Machine-learning estimates, not calculations

1. β-Ga2O3 (C2/m), C on Ga's site next to interstitial Cl: surrogate HSE (remark: shallow levels aren't counted) double donor level (+2/+1) above Ev 2.19 eV
2. monoclinic zirconium oxide, Sb_Zr–Al_Zr center: ML-HSE (remark: shallow levels aren't counted) donor level (+1/0) above Ev 0.74 eV